Approximate values from a learned model (not first-principles results).

Q: What does ML-HSE06 give for Si–Ta–Sr–O–N glass (22 at.% Si, 11.2 at.% Ta, 2.9 at.% Sr, 42.2 at.% O and 21.7 at.% N) (remark: a learned potential made the glass)?
A: The predicted band gap E_g including band-tail states is 3.44 eV.

Q: What does ML-HSE06 give for GaGeSeS glass (atomic ratio Ga:Ge:Se:S = 9:26:8:57) (remark: a learned potential made the glass)?
A: The predicted band gap (tail states excluded) is 2.76 eV.

Task: estimate the ML-HSE06 result for Si–Ta–O–N glass (18.9 at.% Si, 14.3 at.% Ta, 53.5 at.% O and 13.4 at.% N) (remark: a learned potential made the glass).
Answer: predicted band gap E_g including band-tail states 3.59 eV

Q: What does ML-HSE06 give for Al–Si–La–O–N glass (26.9 at.% Al, 12.2 at.% Si, 1.6 at.% La, 43.2 at.% O and 16 at.% N) (remark: a learned potential made the glass)?
A: The predicted band gap E_g including band-tail states is 4.31 eV.

Q: What does ML-r2SCAN+D3 give for amorphous Sb31Ga7Te62 (remark: a learned potential made the glass)?
A: The predicted band gap (tail states excluded) is 0.99 eV.

Task: estimate the ML-HSE06 result for GaSe glass (atomic ratio Ga:Se = 64:36) (remark: a learned potential made the glass).
Answer: predicted band gap (tail states excluded) 2.01 eV

Q: What does ML-HSE06 give for GeSiSeS glass (atomic ratio Ge:Si:Se:S = 24:28:28:20) (remark: a learned potential made the glass)?
A: The predicted band gap (tail states excluded) is 2.13 eV.

Task: estimate the ML-HSE06 result for Ge₃₀.₃Ti₃O₆₆.₇ glass (remark: a learned potential made the glass).
Answer: predicted band gap E_g including band-tail states 4.87 eV